Properties predicted by machine learning for materials that may not exist:

Calculations on MgB4 (magnesium boride) [Pnma] (temperature: 300) with ML-r2SCAN yield a direction-averaged phonon thermal conductivity of the isotopically pure crystal at 300 K from the Boltzmann transport equation with r2SCAN of 14.5 W m-1 K-1.
Calculations on Fr2TiF5 (francium titanium fluoride) [Pmmm] with ML-r²SCAN+U yield an electron effective mass m* of 23.1 m0.
Calculations on Zr2Ga on AlGaAs2(001) with ML-r²SCAN with HSE06 band edges (remark: this method failed a lab check) yield an n-type Schottky barrier of 0.77 eV.
Calculations on YScO4 [P2_1/m] with ML-r2SCAN yield an electron effective mass m* of 1.62 m0.
With ML-r²SCAN+rVV10, we obtain for Mo(110) deposited on tetragonal zirconia-structured ZrO2(001) (remark: this method failed a lab check) a work of interfacial separation per unit area of 2.17 J m-2.
With ML-r2SCAN, we obtain for amorphous Ce50Ge21Al17Sc12 oxide (remark: a learned potential made the glass) a formation energy per atom of -2.66 eV atom⁻¹.
With ML-r2SCAN, we obtain for a (101) slab of Na3CoH7 (sodium cobalt hydride) [P4_2/mnm] a valence band maximum below the vacuum level of 3.22 eV.
With ML-r²SCAN+rVV10 with HSE06 band edges, we obtain for P4/nmm BiOCl(001) on top of Pm-3m BaZrO3(100) an Ev(BiOCl) - Ev(BaZrO3) of -2.23 eV.
Calculations on the amorphous SiO2/HfO2 interface modified by an oxide layer of 50 at.% Rb and 50 at.% Ti on a cation basis with ML-r2SCAN (remark: a learned potential made the glass; this method failed a lab check; the HfO2 is largely crystalline) yield a Vth change of -1.126 V.
Calculations on single-layer InSe in contact with Ag(100) with ML-r²SCAN+rVV10 yield a Wad (unrelaxed) of 0.60 J m-2.
With ML-r2SCAN, we obtain for Sc2GaGe2 (scandium gallium germanide) [P4/mbm] a shear modulus of elasticity of 42.6 GPa.
Calculations on single-layer PdSe2 in contact with In(101) with ML-r²SCAN+rVV10 with HSE06 band edges (remark: this method failed a lab check) yield an n-type Schottky barrier of 0.61 eV.
With an ML model of a learned potential, we obtain for amorphous As34Sb34Te32 a ρ of 5.77 g/cm³.
With ML-r²SCAN+rVV10, we obtain for Zn2Sr5Bi3O2 (zinc strontium bismuth oxide) [I4/mmm] a ħω_p of 1.94 eV.
With an ML model of a dielectric-dependent hybrid+SOC, we obtain for a Ba0.5Pb0.5SnO3/CaSnO3 heterostructure on a (001) YInO3 substrate (remark: this method failed a lab check) an Ev(Ba0.5Pb0.5SnO3) - Ev(CaSnO3) of 0.76 eV.
Calculations on Co alloyed with Tl (T = 600 K) with ML-r2SCAN yield a Gibbs free energy of grain boundary segregation of -0.93 eV.
With ML-r²SCAN, quasi-harmonic to first order, we obtain for Nb4MnSi (niobium manganese silicide) [P6_3/mmc] an average linear CTE at 300 K (r2SCAN) of 6.7 ×10⁻⁶ K⁻¹.
With ML-r2SCAN, we obtain for Sr2OS [I-42d] (remark: without LO-TO splitting) a highest-frequency Γ mode without LO–TO splitting of 392 cm-1.
Calculations on a β-In0.5Ga1.5O3/β-Al0.25In0.25Ga1.5O3 heterostructure on a (001) β-Al0.25Ga1.75O3 substrate with an ML model of a dielectric-dependent hybrid+SOC (remark: this method failed a lab check) yield an Ev(β-In0.5Ga1.5O3) - Ev(β-Al0.25In0.25Ga1.5O3) of 0.11 eV.
Calculations on the interface between ScIr and CdS(0001) with ML-r2SCAN yield an energy per unit interface area of -0.21 J m-2.
With ML-r²SCAN+rVV10 with HSE06 band edges, we obtain for Fm-3m CoSi2(111)/R-3 CaSnO3(0001) (remark: this method failed a lab check) an n-type Schottky barrier of 2.59 eV.
Calculations on MgVO3 (magnesium vanadium oxide) [P-1] with ML-r2SCAN yield a shear modulus of elasticity of 89 GPa.
Calculations on N39W61 glass (mass density 2.671 g cm⁻³) with ML-r²SCAN+rVV10 (remark: a learned potential made the glass) yield a tensile modulus of 328 GPa.
With ML-r2SCAN, we obtain for SrGa2P4O14 [P-1] a hole mass of 5.2 m0.